Estimates for ideal, clean interfaces

crystal	theory	remark	work of separation [J/m²]
cubic LuRh$_2$(111) on top of tetragonal Sn(101)	ML-predicted r2SCAN+rVV10	-	2.98
oP$_{10}$-CrB$_4$(100) on top of antifluorite Na$_2$O(110)	ML-predicted r2SCAN+rVV10	this method failed a lab check: work of separation	2.66
cubic YP(100) on top of antifluorite Rh$_2$P(100)	ML-predicted r2SCAN+rVV10	-	3.74
CsCl-type PrHg(110) on top of cubic LaRu$_2$(111)	ML-predicted r2SCAN+rVV10	-	2.37
orthorhombic Ni$_3$B(010) on top of B2 HoMg(100)	ML-predicted r2SCAN+rVV10	-	3.96
hexagonal TaB$_2$(10$\bar{1}$1) on top of trigonal Ti$_2$O(0001)	ML-predicted r2SCAN+rVV10	-	4.92
ε-Cu$_{15}$Si$_4$(110) on top of orthorhombic ZrTe$_5$(021)	ML-predicted r2SCAN+rVV10	-	1.36
tetragonal NbPd$_3$(001) on top of ε-GaSe(0001)	ML-predicted r2SCAN+rVV10	this method failed a lab check: work of separation	0.99
cubic NdB$_6$(111) on top of rhombohedral PtTe(0001)	ML-predicted r2SCAN+rVV10	-	0.7
β-Ta$_2$N(0001) on top of orthorhombic SnS(100)	ML-predicted r2SCAN+rVV10	this method failed a lab check: work of separation	2.39
rhombohedral SnSb$_2$Te$_4$(0001) on top of hexagonal SrCuAs(10$\bar{1}$2)	ML-predicted r2SCAN+rVV10	-	0.68
cubic PrB$_6$(111) on top of cubic LaB$_6$(111)	ML-predicted r2SCAN+rVV10	-	2.91